Machine-learning estimates, not calculations

monoclinic hafnium dioxide, Nb substituting for Hf next to W substituting for Hf / ML-HSE06 / binding energy (positive if they attract) (Nb_Hf(-1) + W_Hf(-1) → Nb_Hf–W_Hf(-2)): -0.12 eV